These calculated values have been blurred a little, so none is exact

orthorhombic Si2N2O, complex of a H atom at an interstitial site and a H interstitial
functional: approximate HSE06
binding energy for all-neutral constituents: 4.16 eV

zinc-blende CdTe, As_Te-In_Cd complex
functional: approximate HSE06
neutral complex dissociation energy: 1.37 eV

2H-WSe2, nearest-neighbor pair of phosphorus replacing a selenium atom and molybdenum at a tungsten site
functional: approximate HSE06
binding energy (Fermi level at the valence band's top): -0.18 eV

rutile TiO2, oxygen vacancy paired with interstitial hydrogen
functional: approximate HSE06
remark: sensitive to the host's soft mode; the atom fills the vacancy
binding energy in the neutral charge state: 0.94 eV

bixbyite In2O3, nearest-neighbour pair of one Ga atom in place of a host In atom and the Hf-on-In substitution
functional: approximate HSE06
complex binding energy with E_F at the conduction band's bottom: 0.32 eV

β-Ga2O3, sulfur in place of one oxygen atom beside an aluminum atom occupying a gallium site
functional: approximate HSE06
remark: Al_Ga–S_O(+6) can rearrange into a lower defect; Al_Ga–S_O(+6) may not be converged; the host may rearrange around Al_Ga–S_O(+6); S_O(+4) may not be converged; the host may rearrange around S_O(+4)
charge-conserving binding energy for Al_Ga(0) + S_O(+4) + 2 h⁺ → Al_Ga–S_O(+6): 0.41 eV

cubic GaAs, nearest-neighbour pair of As occupying one Ga site and the Sn-on-Ga substitution
functional: approximate HSE06
Fermi-level-dependent binding energy at the conduction band's bottom: 0.17 eV

tetragonal SrTiO3, Fe_Ti-V_O pair
functional: approximate HSE06
remark: sensitive to the host's soft mode; the perfect host can distort, which the reference lacks
pair binding energy (Fe_Ti(+1) + v_O(+2) + h⁺ → Fe_Ti–v_O(+4)): 0.35 eV

ZnTe (F-43m), missing Te atom beside a N atom occupying a Te site
functional: approximate HSE06
remark: N_Te–v_Te can rearrange into a lower defect; v_Te can rearrange into a lower defect
energy gain upon N_Te(-1) + v_Te(+2) → N_Te–v_Te(+1): 0.71 eV

monoclinic HfO2 (P21/c), Sc on the Hf sublattice immediately neighbouring La at a site normally held by Hf
functional: approximate HSE06
remark: the host may rearrange around La_Hf–Sc_Hf(0)
binding energy of the 0 complex: 1.2 eV

rutile GeO2 (P42/mnm), single N atom replacing O and a single As atom replacing Ge on neighbouring sites
functional: approximate HSE06
binding energy (positive if they attract) (between neutral defects): 2.48 eV

SiGe, ordered as zinc blende (the real alloy is random), 1NN complex of a single As atom replacing Si with substitutional C on the Si site
functional: approximate HSE06
remark: As_Si–C_Si(+1) can rearrange into a lower defect; C_Si(0) can rearrange into a lower defect
binding energy (Fermi level at the conduction band's bottom): 0.25 eV

2H-AlN, Hf substituting for Al paired with an extra, interstitial N atom
functional: approximate HSE06
fixed-charge binding energy (q = -2): 3.06 eV

wurtzite GaN (P63mc), Mn on Ga's site next to interstitial Be
functional: approximate HSE06
binding energy with pair and constituents neutral: 3.34 eV

Hf0.5Zr0.5O2 in hafnia's polar orthorhombic form, with Hf and Zr in alternate (001) planes, single F atom replacing O immediately neighbouring O at an interstitial site
functional: approximate HSE06
remark: the host may rearrange around F_O–O_i(0)
neutral binding energy: 2.78 eV

α-quartz SiO2, nearest-neighbor pair of the O vacancy and a Hf atom occupying a Si site
functional: approximate HSE06
binding energy, neutral complex from neutral partners: 0.26 eV